Properties predicted by machine learning for real and hypothetical materials (not first-principles results):

[ML-r2SCAN+rVV10] hexagonal CdS(10-10) with a ferroelectric orthorhombic ZrO2(100) overlayer (remark: this method failed a lab check): work of separation (WoS) = 0.66 J/m^2
[ML-r2SCAN+rVV10] β-Ba2TiO4(10-1) with a rutile IrO2(101) overlayer (remark: this method failed a lab check): work of separation (WoS) = 1.59 J/m^2
[ML-r2SCAN+rVV10] hexagonal Mg3BN3(10-10) with a cubic VN(100) overlayer (remark: this method failed a lab check): work of separation (WoS) = 1.20 J/m^2
[ML-r2SCAN+rVV10] defect chalcopyrite ZnIn2Te4(100) with a trigonal MgAl2C2(0001) overlayer (remark: this method failed a lab check): work of separation (WoS) = 0.31 J/m^2
[ML-r2SCAN+rVV10] ferroelectric orthorhombic ZrO2(110) with a hexagonal Ta5N6(10-10) overlayer (remark: this method failed a lab check): work of separation (WoS) = 3.06 J/m^2
[ML-r2SCAN+rVV10] fcc Cu(111) with a tetragonal Ir3Si(001) overlayer (remark: this method failed a lab check): work of separation (WoS) = 4.24 J/m^2
[ML-r2SCAN+rVV10] rhombohedral LaCuO2(11-20) with a tetragonal Nb4O5(100) overlayer (remark: this method failed a lab check): work of separation (WoS) = 2.23 J/m^2
[ML-r2SCAN+rVV10] thortveitite-type In2Si2O7(110) with a fcc Ag(110) overlayer (remark: this method failed a lab check): work of separation (WoS) = 1.01 J/m^2